Within ML-r2SCAN+rVV10 with HSE06 band edges, Fm-3m Al(111) on Fd-3m MgSc2S4(100) (remark: this method failed a lab check) is found to have a Schottky barrier to the conduction band of 0.30 eV.
Within ML-r2SCAN+rVV10 with HSE06 band edges, Fm-3m Al(100) on R3c LiTaO3(11-20) (remark: this method failed a lab check) is found to have a Schottky barrier to the conduction band of 0.46 eV.
Within ML-r2SCAN+rVV10 with HSE06 band edges, Ta2N(10-10) on a CaS(100) substrate, coincidence cell 2 (remark: this method failed a lab check) is found to have a Schottky barrier to the conduction band of 0.58 eV.
Cu(110) on a LaYO3(100) substrate was studied in ML-r2SCAN+rVV10 with HSE06 band edges (remark: this method failed a lab check), where its Schottky barrier to the conduction band equals 2.88 eV.
Within ML-r2SCAN+rVV10 with HSE06 band edges, β-W(100) on an AlSb(100) substrate (remark: this method failed a lab check) is found to have a Schottky barrier to the conduction band of 1.08 eV.
HfTe3(10-1) on a MgAl2O4(100) substrate was studied in ML-r2SCAN+rVV10 with HSE06 band edges (remark: this method failed a lab check), where its Schottky barrier to the conduction band equals 2.72 eV.
Fd-3m LaRh2(110) on P-4m2 InGaP2(100) [zincblende (110)] was studied in ML-r2SCAN+rVV10 with HSE06 band edges (remark: this method failed a lab check), where its Schottky barrier to the conduction band equals 0.96 eV.
Within ML-r2SCAN+rVV10 with HSE06 band edges, Cu(110) on a ZnSiAs2(110) substrate, coincidence cell 2 (remark: this method failed a lab check) is found to have a Schottky barrier to the conduction band of 1.03 eV.